# Output of a DFT surrogate for real and hypothetical materials

When CeY3PaS3O18 [No. 14] (at 300 kelvin) is calculated with ML-DFT (r2SCAN), the isotope-pure lattice thermal conductivity (LTC) is 1.78 W/m-K. We ran ML-r2SCAN+U on La2ZnGeS6 [No. 14] (at 300 kelvin) and found that its isotope-pure lattice thermal conductivity (LTC) is 1.36 W/m-K. When Ba9Li2Zn4O14 [C2/m] (at 300 K) is calculated with ML-DFT (r2SCAN), the isotope-pure lattice thermal conductivity (LTC) is 1.50 W/m-K. When GaOCl [Pmmn] (at 300 K) is calculated with ML-r2SCAN+rVV10, the isotope-pure lattice thermal conductivity (LTC) is 10.2 W/m-K. We ran ML-r2SCAN+U on SrFeVO5 [No. 15] (at 300 kelvin) and found that its isotope-pure lattice thermal conductivity (LTC) is 2.71 W/m-K. When Ag2GaBO4 [No. 82] (at 300 kelvin) is calculated with ML-DFT (r2SCAN), the isotope-pure lattice thermal conductivity (LTC) is 1.59 W/m-K. When Tl6UO12 [No. 148] (at 300 kelvin) is calculated with ML-DFT (r2SCAN), the isotope-pure lattice thermal conductivity (LTC) is 2.16 W/m-K. When Po2SeO7 [No. 31] is calculated with ML-r2SCAN+rVV10, the isotope-pure κ_ph at T = 300 K, averaged over directions (BTE, r2SCAN) is 1.42 W/m-K. When MgHg4Te5 [No. 119] is calculated with ML-r2SCAN+rVV10, the isotope-pure κ_ph at T = 300 K, averaged over directions (BTE, r2SCAN) is 0.51 W/m-K. When BaHg2GeS4 [I222] (at 300 K) is calculated with ML-r2SCAN+rVV10, the isotope-pure lattice thermal conductivity (LTC) is 0.88 W/m-K. We ran ML-DFT (r2SCAN) on Cs4Bi6Sb11 [No. 196] (temperature: 300) and found that its isotope-pure κ_ph at T = 300 K, averaged over directions (BTE, r2SCAN) is 0.240 W/m-K. We ran ML-DFT (r2SCAN) on Ba4AlTaO8 [No. 186] and found that its isotope-pure κ_ph at T = 300 K, averaged over directions (BTE, r2SCAN) is 2.03 W/m-K.